The ML-estimated bulk modulus B of BaSO3 takes the value 50 gigapascals.

The ML-estimated bulk modulus B of WVTa takes the value 220 gigapascals.

The ML-estimated bulk modulus B of Cd2Gd5O12 takes the value 150 gigapascals.

The ML-estimated bulk modulus B of Sr0.9Ba0.1Ag takes the value 41 gigapascals.

The ML-estimated bulk modulus B of Ca2FeH6 (calcium iron hydride) takes the value 59 gigapascals.

The ML-estimated bulk modulus B of FeI3 (iron(III) iodide) takes the value 13 gigapascals.

The ML-estimated bulk modulus B of Cu3W3N takes the value 330 gigapascals.

The ML-estimated bulk modulus B of La0.44Ca0.56MnO3 takes the value 160 gigapascals.